# Learned estimates of DFT results for materials that may not exist (not first-principles results)

ML-r2SCAN+rVV10 with HSE06 band edges run on Co2MnSi(110) (Fm-3m)/CdSe(110) (F-43m) interface (remark: this method failed a lab check) finished: electron barrier = -0.46 eV
ML-r2SCAN+rVV10 with HSE06 band edges run on Fm-3m TiN(100) on Fm-3m Cs2SnCl6(100) (remark: this method failed a lab check) finished: electron barrier = 0.50 eV
ML-r2SCAN+rVV10 with HSE06 band edges run on WB2(0001) (P63/mmc)/BeO(10-10) (P63mc) interface (remark: this method failed a lab check) finished: electron barrier = 4.86 eV
ML-r2SCAN+rVV10 with HSE06 band edges run on ScAl3(111) (Pm-3m)/CdSe(11-20) (P63mc) interface (remark: this method failed a lab check) finished: electron barrier = -0.22 eV
ML-r2SCAN+rVV10 with HSE06 band edges run on Pnma Ni2Si(100) on F-43m GaN(111)A (remark: this method failed a lab check) finished: electron barrier = 1.07 eV
ML-r2SCAN+rVV10 with HSE06 band edges run on TiSb2(110) (I4/mcm)/CdS(110) (F-43m) interface, fit 2 (remark: this method failed a lab check) finished: electron barrier = 0.07 eV
ML-r2SCAN+rVV10 with HSE06 band edges run on AlB2(10-11) (P6/mmm)/WSe2(0001) (P63/mmc) interface (remark: this method failed a lab check) finished: electron barrier = 0.55 eV
ML-r2SCAN+rVV10 with HSE06 band edges run on NbAs(001) (I41md)/Y2SiO5(10-1) (C2/c) interface (remark: this method failed a lab check) finished: electron barrier = 1.75 eV
ML-r2SCAN+rVV10 with HSE06 band edges run on Pt2Te3(0001) (R-3m)/Al2O3(100) (C2/m) interface (remark: this method failed a lab check) finished: electron barrier = 3.31 eV
ML-r2SCAN+rVV10 with HSE06 band edges run on P-3m1 NiTe2(0001) on Cm InGa3N4(010) [wurtzite (11-20)] (remark: this method failed a lab check) finished: electron barrier = 0.79 eV
ML-r2SCAN+rVV10 with HSE06 band edges run on P4/mmm MnGa(110) on P-3m1 CaZn2P2(0001) (remark: this method failed a lab check) finished: electron barrier = 0.85 eV
ML-r2SCAN+rVV10 with HSE06 band edges run on P42/mnm MoO2(001) on F-43m CdSe(100) (remark: this method failed a lab check) finished: electron barrier = -0.01 eV